These calculated values have been blurred a little, so none is exact

We ran approximate HSE06 on P occupying one C site adjacent to B at a site normally held by C in 4H-SiC and found that its energy gain upon B_C(-1) + P_C(+1) → B_C–P_C(0) is 0.78 eV.